Estimates for ideal, clean interfaces

ML-predicted r2SCAN+rVV10 predicts that cubic ZrRu (110) on orthorhombic CaZrO₃ (001) (remark: this method failed a lab check: work of separation) has a work of separation W_sep of 2.33 J/m2.

ML-predicted r2SCAN+rVV10 predicts that monoclinic CoGe (001) on cubic Cu₃TaSe₄ (100) (remark: this method failed a lab check: work of separation) has a work of separation W_sep of 1.63 J/m2.

ML-predicted r2SCAN+rVV10 gives P63/mmc Nb4AlC3(0001) on P4/mmm TiAl(110) a work of separation W_sep of 4.16 J/m2.

ML-predicted r2SCAN+rVV10 predicts that MgCu2-type ScNi₂ (110) on tetragonal V₈N (100) has a work of separation W_sep of 4.79 J/m2.

ML-predicted r2SCAN+rVV10 gives P63/mmc Ti3Al(10-10) on P42/mnm TiO2(100) (remark: this method failed a lab check: work of separation) a work of separation W_sep of 3.35 J/m2.

ML-predicted r2SCAN+rVV10 gives hexagonal NbAu₂ (101̄0) on orthorhombic NiSi (111) a work of separation W_sep of 4.07 J/m2.

ML-predicted r2SCAN+rVV10 predicts that body-centered cubic K (100) on B2 NdZn (110) has a work of separation W_sep of 0.65 J/m2.

ML-predicted r2SCAN+rVV10 predicts that Pnma BaI2(001) on Pnma GeS(100) has a work of separation W_sep of 0.28 J/m2.

ML-predicted r2SCAN+rVV10 predicts that cubic Cu₃Au (100) on orthorhombic NiSi (011) has a work of separation W_sep of 3.36 J/m2.

ML-predicted r2SCAN+rVV10 predicts that trigonal Rb₂PtC₂ (101̄0) on rhombohedral BaSnF₆ (101̄0) has a work of separation W_sep of 0.42 J/m2.

ML-predicted r2SCAN+rVV10 gives orthorhombic RuB₂ (110) on monoclinic Cu₂SiSe₃ (010) (remark: this method failed a lab check: work of separation) a work of separation W_sep of 1.78 J/m2.

ML-predicted r2SCAN+rVV10 predicts that Fe2P-type Pd₂Si (112̄1) on cubic Ir₃Ge₇ (110) has a work of separation W_sep of 2.47 J/m2.

ML-predicted r2SCAN+rVV10 predicts that orthorhombic PtGe (001) on rhombohedral CaPtF₆ (112̄0) (remark: this method failed a lab check: work of separation) has a work of separation W_sep of 0.94 J/m2.

ML-predicted r2SCAN+rVV10 gives rhombohedral SrSn₂As₂ (0001) on cubic InAs (110) (remark: this method failed a lab check: work of separation) a work of separation W_sep of 0.38 J/m2.

ML-predicted r2SCAN+rVV10 predicts that tetragonal Mo₅Si₃ (110) on tetragonal Hf₃Te₂ (001) has a work of separation W_sep of 0.97 J/m2.

ML-predicted r2SCAN+rVV10 gives cubic YB₆ (110) on orthorhombic YGe (010) a work of separation W_sep of 2.47 J/m2.